1L germanium selenide in contact with titanium ditelluride was studied in ML-r²SCAN+rVV10 with HSE06 band edges (remark: this method failed a lab check), where its n-type SBH equals 1.6 eV. Within ML-r2SCAN, Cr in Ta at 600 K is found to have a free energy of grain boundary segregation of -0.6 eV.